Surrogate-model predictions for known or invented materials

[ML-r2SCAN with HSE06 band edges] Al7 O20 Ta3 V2 in P2/c, interstitial oxygen (O_i) (remark: further charges may be stable): E(+1/0) - E_VBM = 0.45 eV
[ML-DFT-HSE06] BaLaAsS in R3m, O on As's site (remark: further charges may be stable): E(+1/0) - E_VBM = 1.14 eV
[ML-DFT-HSE06] Na1 O2 Tl1 in R-3m, thallium-site tin (SnTl) (remark: further charges may be stable): E(+1/0) - E_VBM = 1.89 eV
[ML-r2SCAN with HSE06 band edges] Pb3ZrTi2O9 in Cm, Mn on Zr's site (remark: further charges may be stable): E(+1/0) - E_VBM = 0.54 eV
[ML-r2SCAN with HSE06 band edges] inverse spinel zinc orthostannate in P4122, zinc-site manganese (MnZn) (remark: further charges may be stable): E(+1/0) - E_VBM = 2.18 eV
[ML-DD-RSH-CAM] KTlO2 in R-3m, Sn on Tl's site (remark: further charges may be stable): E(+1/0) - E_VBM = 2.98 eV
[ML-r2SCAN with HSE06 band edges] ullmannite-type BiIrSe, selenium-site fluorine (FSe) (remark: further charges may be stable): E(+1/0) - E_VBM = 1.06 eV
[ML-DFT-HSE06] Ag2 In1 O4 Sc1 in P-3m1, scandium-site zirconium (ZrSc) (remark: further charges may be stable): E(+1/0) - E_VBM = 2.12 eV
[ML-r2SCAN with HSE06 band edges] germanium (Ge) in P63/mmc, interstitial hydrogen atom (H_i) (remark: further charges may be stable): E(+1/0) - E_VBM = 0.25 eV
[ML-r2SCAN+rVV10 with HSE06 band edges] C2 Cs1 O6 Sc1 in Pccn, cesium on the oxygen site (CsO) (remark: further charges may be stable): E(+1/0) - E_VBM = 4.00 eV
[ML-r2SCAN with HSE06 band edges] Ge3 Li5 Na1 P14 Si6 in P21212, phosphorus-site tin (SnP) (remark: further charges may be stable): E(+1/0) - E_VBM = 0.42 eV
[ML-DD-RSH-CAM] indium tantalate (InTaO4) in P2/c, indium-site iridium (IrIn) (remark: further charges may be stable): E(+1/0) - E_VBM = 3.19 eV